This document contains no calculations or measurements, only machine-learned estimates of what each named method would give. Some random noise has been added.

For P occupying one Si site next to the O-on-Ge substitution in SiGe, ordered as zinc blende (the real alloy is random), the surrogate HSE06 complex binding energy (sum of the two neutral formation energies minus that of the neutral pair) is 1.26 eV.
Within surrogate r2SCAN+rVV10, the relaxed adhesion energy (work per area to split the interface, minimized over which surface keeps the impurity) for an interface holding S at a dose of 1.2e15 cm^-2 between Pb(001) and tugarinovite-type WO2(111) (remark: this method has passed no lab check, and failed one on pairs that react) comes to 0.9 J/m².
In the case of interstitial Pd at the interface of Si(001) with an overlayer of amorphous In0.9P0.1O1.6 (remark: an idealized interface; a learned potential made the glass), the interface segregation energy from surrogate r2SCAN is about -0.97 eV.
The surrogate HSE06 result for the neutral-pair binding energy (positive when the pair is more stable than its separate neutral parts) of F substituting for O paired with the Ni_Al substitutional defect at nearest-neighbour distance in α-Al2O3 is 1.9 eV.
Going by surrogate HSE06, the binding energy (drop in energy from two distant neutral defects to one neutral pair) for LaAlO3 (R-3c) containing the Ag_La substitutional defect and Ge occupying one La site as nearest neighbours should be 2.64 eV.
For the vacancy-centred S3SeV cluster in Ge (Fd-3m), the cluster binding energy (isolated neutral vacancy and dopants minus the neutral cluster) expected from surrogate HSE06 is 8.29 eV.
This section concerns a film of Ag(111) on SiO2(111) (α-cristobalite structure) with Ti at 0.67 monolayer coverage at the interface (remark: not checked against measurements), whose relaxed work of separation (impurity left on the energetically preferred surface) in surrogate r2SCAN is 1.5 J/m2.
The value we adopt for the surrogate r2SCAN interfacial work of separation of the interface between Ag(111) and Ti5Si3(10-10) (Mn5Si3 structure) containing H at 0.65 monolayer coverage (remark: not checked against measurements) is 1.21 J/m2.
We consider the Sn_Si substitutional defect and a single Na atom replacing Ge on neighbouring sites in SiGe, ordered as zinc blende (the real alloy is random), for which the surrogate HSE06 binding energy (neutral pair relative to its separate neutral parts, positive if bound) is 1.1 eV.
In surrogate HSE06, the pairing energy (isolated neutral defects minus neutral pair, positive if bound) associated with α-quartz SiO2 with P substituting for O sitting right next to H at an interstitial site is 4.46 eV.
Based on surrogate r2SCAN+rVV10, the separation energy per unit area (after relaxation, impurity kept on the side that minimizes the energy) for anti-CdI2-type Nb2C(01-11) coated with Cu(111), with H at an areal density of 11.3 nm^-2 at the boundary (remark: this method has passed no lab check, and failed one on pairs that react) is estimated at 2.22 J/m².
Method: surrogate r2SCAN; property: interface segregation energy (lowest-energy interface site minus semiconductor bulk site); structure: the Mn_i defect at the interface between Pt3Pb (relaxed from COD 1523554) and Si(001) (remark: an idealized interface); value: -1.2 eV.
For a defect pair in germanium with As on the Ge sublattice next to In on the Ge sublattice, the surrogate HSE06 pairing energy (isolated neutral defects minus neutral pair, positive if bound) is 1.7 eV.
The entry for an interstitial Au atom next to a single Sc atom replacing Y in Y2O3 (Ia-3) records the surrogate HSE06 pair dissociation energy (energy needed to split the neutral pair into isolated neutral defects) as 1.2 eV.
If you need the bulk-to-interface transfer energy (dopant energy at the best interface site minus that in the semiconductor) for a substitutional Ga atom at the interface between PdGe (MnP type) and Si(001) (remark: an idealized interface), surrogate r2SCAN gives -0.70 eV.
Note that the surrogate HSE06 stepwise interstitial binding energy for a vacant site bordered by two In in substitutional positions in Ge after capturing an extra Mo atom between lattice sites (remark: all defects neutral) is 1.9 eV.
Note that the surrogate HSE06 stepwise interstitial binding energy for the Ga4V complex in germanium after capturing the Zn interstitial (remark: all defects neutral) is 3.0 eV.
Property: interfacial work of separation (both surfaces relaxed, impurity retained by the one that binds it more strongly); system: Au(111) bonded to Sr-ended SrHfO3(101) (orthorhombic perovskite structure) with F at a dose of 7.5e14 cm^-2 in between (remark: not checked against measurements); surrogate r2SCAN value: 0.4 J/m2.
